Neural-network predictions for known or invented materials.

LaV3Au2O12 (space group R-3c); ML-r2SCAN; inverse volume compressibility 68 GPa
Ba4W3S7 (space group Fm-3m, no. 225); ML-r²SCAN+rVV10 and r²SCAN; conduction-band Fröhlich electron–phonon coupling constant 1.42